Rough figures, taken from calculations and perturbed at random

crystal; symmetry; case; method; remark; result
monoclinic HfO2; P21/c; single S atom replacing O directly beside substitutional Sc on the Hf site; approximate HSE06; "S_O–Sc_Hf(+5) may not be converged; a level of S_O–Sc_Hf may be missing"; location of ε(+5/+3) above the valence band edge 0.97 eV
Hf0.5Zr0.5O2 in hafnia's polar orthorhombic form, with Hf and Zr in alternate (001) planes; -; C at a site normally held by O with a single La atom replacing Zr as its nearest neighbour; approximate HSE06; -; -1/-3 charge-state transition energy above the VBM 3.55 eV
α-quartz SiO2; -; Zr_Si-O_i pair; approximate HSE06; -; 0/-1 level relative to the VBM 3.49 eV
w-AlN; -; O on N's site next to Zn on Al's site; approximate HSE06; -; transition level above valence band (+1/0) 0.14 eV
β-Ga2O3; -; complex of Ti at a Ga site and a Zn atom occupying a Ga site; approximate HSE06; -; (+1/0) level measured from the valence band maximum 0.76 eV
4H-SiC; P63mc; Be_Si-Ga_Si pair; approximate HSE06; -; 0/-1 level relative to the VBM -0.24 eV
h-BN; P63/mmc; complex of magnesium at a boron site and substitutional oxygen on the nitrogen sublattice; approximate HSE06; -; thermodynamic +1/0 level above the valence band 0.34 eV
α-Al2O3; -; O monovacancy directly beside Cl substituting for O; approximate HSE06; the host may rearrange around Cl_O–v_O(-1); thermodynamic charge transition level (0/-1) from the valence band 7.38 eV
molybdenite (MoS2); P63/mmc; tungsten atom occupying a molybdenum site next to a molybdenum vacancy; approximate HSE06; -; -1/-2 level, VBM-referenced 0.47 eV
hexagonal La2O3; -; 1NN complex of interstitial O with the F-on-O substitution; approximate HSE06; "the host may rearrange around F_O–O_i(+2); the host may rearrange around F_O–O_i(+1)"; +2/+1 thermodynamic level (from VBM) 0.26 eV